Formula, Symmetry, System, Method, Four phonon percent of heat carrying phonons scattering
monoclinic NdTaO4, C2/c, at a temperature of 300 K, ML-DFT-r2SCAN, 6.9
tetragonal Sr3Bi2O6, I4/mmm, at a temperature of 300 K, ML-DFT-r2SCAN, 15.7